Output of a DFT surrogate for real and hypothetical materials (not calculations):

| Compound | Functional | Valence offset (film less substrate) [eV] |
|---|---|---|
| Si(110) [Fd-3m] with a LiI(100) [Fm-3m] overlayer, coincidence cell 4 | ML-r²SCAN+rVV10 with HSE06 band edges | -1.9 |